Estimates, from a fitted model

Columns: ML-estimated work function Φ [electron volts]; ML-estimated modulus of compression [GPa]; ML-estimated thermal conductivity [W/mK]
NaAuI4 is 5.19 13.5 0.54
W7Al3 is 4.41 256 25.9
HfGe1.9Si0.1 is 4.40 125 10.1
Sb0.99Se0.01 is 4.63 40.1 14.8
Ta2GeTe4 is 4.47 50 1.33
CaSn4H2S4N4 is 4.86 48.4 2.43
K2Ba6Eu3Br23 is 4.44 22.6 0.80
Ba0.31Sr0.69TiO3 is 4.31 151 4.35